Estimates, from a fitted model

# ML-estimated band gap energy [eV]; ML-estimated Debye temperature [K]; ML-estimated Young's modulus [GPa]
Ca0.1Ba2.9LaScS6, 2.66 265 75
Al0.01Ga0.99TaO4, 4.62 511 255
CsGeHgS3, 2.73 148 25.6
LiIn(BrO3)4, 4.89 245 37.6
NaInS1.76Se0.24, 2.83 279 61
K7Zn2B10NO23, 4.11 374 51
Cs2EuBr5, 2.52 110 15.1
GeS1.84Se0.16, 3.05 227 32.2
TaSb0.8Bi0.2O4, 3.34 343 134
S11Tl2Zn9, 2.79 278 72
CdGe0.99Si0.01As2, 0.60 244 75
Si0.92C0.08, 0.93 649 170
Ce(InSe2)3, 1.06 202 53
Sr3Gd2(AsS4)4 [Pbcn], 2.35 241 41.6
RbMn0.92Cd0.08Br3, 4.09 146 20.5
Cu6NSe5Br, 1.25 215 53